These calculated values have been blurred a little, so none is exact.

The E_mig for 3D diffusion obtained with approximate r²SCAN for P-vacancy-assisted migration of P-site S in InP (q = 0) is about 2.2 eV.
At the approximate r²SCAN+rVV10 with HSE06 band edges level, the n-type Schottky barrier for the Au(111)/BaO(110) interface is 1.8 eV.
According to approximate r²SCAN, the intergranular segregation free energy for Ga in the Pt matrix (T = 800 K) equals about -0.18 eV.
Approximate r²SCAN predicts the solute segregation energy ΔE_seg referenced to a bulk-like site in Si for Na in an interfacial interstitial site of the Si0.5Ge0.5/Si(001) heterostructure (1.69×10¹⁴ cm⁻²) (remark: the alloy is an ordered stand-in) to be about -0.19 eV.
For Mn migration by the interstitial mechanism in InGaAs2 (P-4m2, ordered zinc-blende, charge +2, unpaired electrons: 5), the migration barrier within the (0 0 1) plane at the approximate r²SCAN level of theory is about 0.4 eV.
The table lists the approximate PBE0 binding energy Eb for (Ga_Si–P_Si)[2-] from Ga_Si[-] + P_Si[-] (positive if bound) for Ga on Si's site next to P on Si's site in alpha-quartz SiO2 (P3221) (remark: the host may rearrange around Ga_Si–P_Si(-2)) as -0.09 eV.
We consider Sb2Te2Se on PtS2 (remark: this method failed a lab check: barrier for holes), for which the approximate r²SCAN+rVV10 with HSE06 band edges VBM of PtS2 relative to Sb2Te2Se is -1.3 eV.
Q: What is the approximate HSE06 metastable transition level ε(0/-) measured from the VBM for a H–H defect pair (H_i–H_i) in theta-Al2O3? A: 6.13 eV.
Approximate PBE0 puts the binding energy Eb for (Nb_Zr–Si_Zr)[3-] from Nb_Zr[-] + Si_Zr[2-] (positive if bound) for Nb on Zr's site next to Si on Zr's site in monoclinic ZrO2 (P21/c) (remark: some electrons of Si_Zr(-2) may be the host's own) at about -0.37 eV.
For As for Si in the film (site 4, with 6 Ti and 2 Si as neighbours) at a contact of amorphous Ti0.50Si0.50 on Si, sample 15, approximate r²SCAN (VASP, relaxed) gives the n-SBH change as about 0.00 eV.
With approximate HSE06, the binding energy Eb for EF at midgap (positive if bound) for an Al–Hf defect pair (AlGa–HfGa) in β-Ga2O3 is -0.06 eV.
The value we adopt for the approximate HSE06 binding energy Eb for (F_O–V_O)[0] from F_O[+] + V_O[-] (positive if bound) of F on O's site next to a vacancy of O in monoclinic HfO2 (P21/c) is 0.20 eV.
Within approximate r²SCAN (Ansatz, on a learned potential's structure, mesh ang: 32), the average segregation energy per defect for structure II of the Σ3(111) boundary in W containing a monovacancy on the tight site comes to about -4.1 eV.
At the approximate r²SCAN level, the ΔE (substituting for Ge in Si0.25Ge0.75 atomic layer 2, relative to the main interface site) for P substituting for Ge or Si at the interface of Ge grown on Si0.25Ge0.75(001) (1.59×10¹⁴ cm⁻²) (remark: the alloy is an ordered stand-in) is -0.05 eV.
This section concerns a Ge–vacancy defect pair (GeAl–VO) in alpha-Al2O3 (remark: Ge_Al–v_O can rearrange into a lower defect), whose transition level ε(0/-) measured down from the CBM in approximate HSE06 is about 1.92 eV.
Approximate r²SCAN+rVV10 | the LiPd(10-11)/SrV2O6(001) interface (remark: this method failed a lab check: work of separation) | W_sep | about 1.31 J m⁻²
If you need the impurity energy on the In sublattice in the first atomic plane of InP, referenced to the principal interfacial site for substitutional Mg on the Ga or In site at the In0.5Ga0.5As/InP(001) heterointerface (1.43×10¹⁴ cm⁻²), approximate HSE06 gives 0.1 eV.
